# Predictions of a model fitted to DFT for possibly hypothetical materials (not simulated directly)

Sc4As2PSe(001) slab (P2/m) / ML-r²SCAN / E_surf: 1.13 J m-2
RhAuBi2(01-11) slab (P-3m1) / ML-r²SCAN / E_surf: 0.66 J m-2
Re6OsSb(102) slab (Pmm2) / ML-r²SCAN / E_surf: 2.43 J m-2
YFe6(110) slab (Pm-3m) / ML-r²SCAN / E_surf: 2.00 J m-2
SmAlTlZnF9(10-17) slab (R-3) / ML-r²SCAN / E_surf: 0.43 J m-2
CsCuTe2(001) slab (C2/m) / ML-r²SCAN / E_surf: 0.14 J m-2
ZnSi2PGd4(102) slab (I-42m) / ML-r²SCAN / E_surf: 1.05 J m-2
Ba4MnTiO8(131) slab (Cmmm) / ML-r2SCAN+U / E_surf: 0.84 J m-2
ErMnFeGe2(112) slab (I-4m2) / ML-r²SCAN / E_surf: 1.30 J m-2
Cu8Ga7AlO16(111) slab (P1) / ML-r²SCAN / E_surf: 0.93 J m-2
Hf3O4Te2 (I4/mmm), (001) surface / ML-r²SCAN / E_surf: 0.04 J m-2
Be4As2O(101) slab (I-4m2) / ML-r2SCAN+rVV10 / E_surf: 0.76 J m-2